# Surrogate-model predictions for known or invented materials

Within ML-DFT (r2SCAN), monoclinic KNaSnSi3As6 (C2/c) is found to have a clamped-ion permittivity ε_∞ computed with the r2SCAN functional of 9.1.
monoclinic BaSrY2Al2Ge2O12 (Cm) was studied in ML-DFT (r2SCAN), where its clamped-ion permittivity ε_∞ computed with the r2SCAN functional equals 3.86.
Within ML-DFT (r2SCAN), Co4Te3Se (I-42m) is found to have a clamped-ion permittivity ε_∞ computed with the r2SCAN functional of 12.5.
orthorhombic ZnBeTe2 (Cmmm) was studied in ML-DFT (r2SCAN), where its clamped-ion permittivity ε_∞ computed with the r2SCAN functional equals 7.20.